Machine-learning estimates, not calculations

{"compound": "Pm-3m ZrIr3(100) on P-421c Pd4Se(001)", "method": "surrogate r2SCAN+rVV10", "work of separation per unit area [J/m²]": 4.46}
{"compound": "NaCl(001)–W(110) interface", "method": "surrogate r2SCAN+rVV10", "remark": "this method failed a lab check: a work of adhesion's change between two substrates", "interface separation energy [J/m²]": 0.4}
{"compound": "Fd-3m LuIr2(110)/P-31m BaSb2O6(10-11)", "method": "surrogate r2SCAN+rVV10", "remark": "this method failed a lab check: work of separation", "work of separation per unit area [J/m²]": 2.53}
{"compound": "Fm-3m Co2FeAl(100)/P63/mmc Ti2GaC(0001)", "method": "surrogate r2SCAN+rVV10", "work of separation per unit area [J/m²]": 4.86}
{"compound": "P4/nmm LaOBr(001)/R-3m KLaS2(10-14)", "method": "surrogate r2SCAN+rVV10", "work of separation per unit area [J/m²]": 0.25}
{"compound": "Fm-3m Rh2P(100)/I4/mmm Mn2Au(001)", "method": "surrogate r2SCAN+rVV10", "work of separation per unit area [J/m²]": 4.08}
{"compound": "R-3m RbDyS2(10-11)/I-42d AgGaS2(110)", "method": "surrogate r2SCAN+rVV10", "work of separation per unit area [J/m²]": 0.57}
{"compound": "Pbam Y4C5(010)/I41/a CaZnF4(112)", "method": "surrogate r2SCAN+rVV10", "remark": "this method failed a lab check: work of separation", "work of separation per unit area [J/m²]": 1.72}